We used a machine-learned model to estimate what the named method would give for every value below; these are not calculations or measurements. Some random noise has been added.

The estimated HSE06 data give the neutral-pair binding energy (positive when the pair is more stable than its separate neutral parts) for a substitutional Cr atom next to the Mg-on-Si substitution in silicon as 2.2 eV.
Estimated HSE06 puts the stepwise interstitial binding energy for the Na_i defect attached to a vacancy decorated with two Sb on adjacent substitutional sites in Ge (remark: all defects neutral) at 1.11 eV.
System: the Mn-on-Si substitution and Fe at a site normally held by Si on neighbouring sites in SiGe, ordered as zinc blende (the real alloy is random); functional: estimated HSE06; neutral complex binding energy: about 0.1 eV.
The value we adopt for the estimated HSE06 binding energy (cost of moving the two defects far apart, all species neutral) of the Ca-on-Si substitution directly beside an extra N atom between lattice sites in Si is 2.34 eV.
When an extra Pt atom between lattice sites added to a vacant site bordered by four B in substitutional positions in germanium (remark: all defects neutral) is treated with estimated HSE06, the interstitial-to-cluster binding energy is about 3.8 eV.
The estimated HSE06 data give the total binding energy (neutral cluster relative to all its separate neutral parts, positive if bound) for a vacancy decorated with one As and two Se on adjacent substitutional sites in silicon as 6.8 eV.
Estimated HSE06 puts the neutral binding energy (referenced to the two isolated neutral defects, positive if pairing is favoured) for interstitial O directly beside the Al interstitial in SiGe (F-43m) at 1.2 eV.
With exchange and correlation described by estimated HSE06, the incremental interstitial binding energy for interstitial Cu held at a vacancy decorated with one C on adjacent substitutional sites in germanium (remark: all defects neutral) is about 3.7 eV.
For the neutral-state binding energy of the nearest-neighbour pair of Mo occupying one Ge site and Se at a site normally held by Ge in Ge, estimated HSE06 yields 1.9 eV.
For reference, the estimated HSE06 pair dissociation energy (energy needed to split the neutral pair into isolated neutral defects) for Pd on a host lattice site in the first coordination shell of Pd at a site normally held by Ge in Ge (Fd-3m) is 0.60 eV.
For substitutional Mg next to interstitial Li in silicon, the binding energy (energy released when two neutral defects form a neutral pair) at the estimated HSE06 level of theory is 1.69 eV.
For reference, the estimated HSE06 total vacancy-dopant binding energy for a vacant site bordered by one Mg and one Se in substitutional positions in silicon (remark: all defects neutral) is about 5.0 eV.
For Si with a substitutional O atom sitting right next to the Ta_i defect (remark: all defects neutral), the defect-pair binding energy at the estimated HSE06 level of theory is 2.56 eV.
Within estimated HSE06, the binding energy (energy released when two neutral defects form a neutral pair) for the nearest-neighbour pair of an extra Pt atom between lattice sites and Zr substituting for Si in SiGe, ordered as zinc blende (the real alloy is random) comes to about 2.2 eV.
The binding energy that estimated HSE06 assigns to the nearest-neighbour pair of As substituting for Ge and P on the Ge sublattice in germanium (remark: all defects neutral) is 0.8 eV.
Checked the estimated HSE06 pair dissociation energy (energy needed to split the neutral pair into isolated neutral defects) for the Pt interstitial directly beside the N interstitial in Si (Fd-3m) and got 2.0 eV.
The entry for the B_i defect and one O atom in an interstitial position in adjacent positions in the SiGe lattice records the estimated HSE06 neutral-pair binding energy as 1.6 eV.
